Machine-learning estimates, not calculations

Compound; Symmetry; System; Method; Remark; Result
2H-MoS2; P63/mmc; first-neighbour pair formed by the Mo_i defect and the Sb_Mo substitutional defect; ML-predicted HSE06; shallow levels aren't counted; transition level above valence band (+1/0) 1.3 eV
sapphire (Al2O3); -; extra, interstitial O atom beside an Ag_Al substitution; ML-predicted HSE06; -; binding energy of the -1 complex 0.83 eV
α-quartz SiO2; -; Nb-on-Si substitution directly beside Ga occupying one Si site; surrogate HSE06; shallow levels aren't counted; location of ε(0/-1) above the valence band edge 5.66 eV
MgO; Fm-3m; first-neighbour pair formed by Sr at a site normally held by Mg and B at a site normally held by Mg; estimated HSE06; -; binding energy (positive if they attract) (Fermi level at the valence band's top) 0.66 eV
monoclinic ZrO2; -; Ta on Zr's site next to interstitial Li; estimated HSE06; -; binding energy (positive if they attract) (Ta_Zr(+1) + Li_i(+1) → Ta_Zr–Li_i(+2)) -0.09 eV
wurtzite AlN; -; interstitial H beside substitutional Nb on the Al sublattice; ML-estimated HSE06; -; binding energy (positive if they attract) (Nb_Al(+2) + H_i(-1) → Nb_Al–H_i(+1)) 2.27 eV
zircon-type ZrSiO4; -; Be atom at an interstitial site beside a Ga_Si substitution; surrogate HSE06; -; association energy for Ga_Si(-1) + Be_i(+2) → Ga_Si–Be_i(+1) 1.2 eV
diamond cubic Si; -; La in place of one Si atom paired with a Mn atom occupying a Si site; ML-estimated HSE06; -; binding energy at E_F = the conduction band's bottom 0.62 eV
fluorite CaF2; -; Hf on Ca's site next to Y on Ca's site; ML-predicted HSE06; -; binding energy associated with Hf_Ca(0) + Y_Ca(-1) → Hf_Ca–Y_Ca(-1) 0.53 eV
bixbyite Y2O3; -; Si at an Y site paired with a Te atom occupying an O site; ML-predicted HSE06; shallow levels aren't counted; distance of the +1/-1 level below the conduction band 1.01 eV
zinc-blende SiC; -; H_i defect adjacent to As at a site normally held by C; ML-predicted HSE06; -; defect-pair binding energy for As_C(+1) + H_i(-1) → As_C–H_i(0) 0.77 eV
diamond (C); -; nearest-neighbor pair of Zn on the C site and Se on the C site; ML-HSE06; -; neutral-state association energy 6.77 eV
beta-Si3N4; P63/m; Al on Si's site next to Sb on Si's site; ML-estimated HSE06; -; binding energy associated with Al_Si(0) + Sb_Si(+1) → Al_Si–Sb_Si(+1) 0.09 eV
Si2N2O; Cmc21; vacant N site beside Sc in place of one Si atom; ML-predicted HSE06; shallow levels aren't counted; -1/-2 thermodynamic level (from VBM) 4.71 eV
alpha-BeO; -; Ge_Be substitutional defect directly beside Si on the Be sublattice; ML-HSE06; shallow levels aren't counted; E_C − ε(+2/0) 3.57 eV
h-BN; -; titanium substituting for boron beside sulfur on the nitrogen site; ML-predicted HSE06; shallow levels aren't counted; distance of the 0/-1 level below the conduction band 0.06 eV
c-In2O3; -; one Ti atom in place of a host In atom with a single Na atom replacing In as its nearest neighbour; estimated HSE06; -; binding energy evaluated at the conduction band's bottom 1.05 eV
monoclinic HfO2; -; Sn_Hf-Cr_i complex; ML-HSE06; shallow levels aren't counted; transition level above valence band (+4/+3) 1.12 eV
alpha-Ge; -; interstitial Co next to interstitial Fe; estimated HSE06; shallow levels aren't counted; +2/+1 charge-state transition energy above the VBM 0.15 eV
ZB InP; -; As on P's site next to B on In's site; estimated HSE06; -; binding energy (positive if they attract) (Fermi level at mid-gap) 0.16 eV
wurtzite GaN; P63mc; Te_N substitutional defect in the first coordination shell of K on the Ga sublattice; estimated HSE06; -; binding energy of the pair in charge state 0 1.67 eV
YOF; R-3m; La substituting Y and migrating via a Y vacancy in the -3 charge state, rhombohedral; surrogate r2SCAN; -; migration barrier 3.12 eV
SnO; P4/nmm; Fe(i) with charge +1, tetragonal; ML-r2SCAN; -; migration barrier 0.55 eV
cubic GaAs; -; B on Ga's site next to Ta on Ga's site; surrogate HSE06; shallow levels aren't counted; position of the +1/0 level above the VBM 0.9 eV